Surrogate-model predictions

compound & method & remark & work of separation [J/m²] \\
\hline
cubic V₃Sn(110) on top of cubic Si(111) & surrogate r²SCAN+rVV10 & this method failed a lab check: work of separation & 5.16 \\
rock salt-structured NbN(110) with a Na(110) overlayer & surrogate r²SCAN+rVV10 & this method has passed no lab check, and failed one on pairs that react & 1.6 \\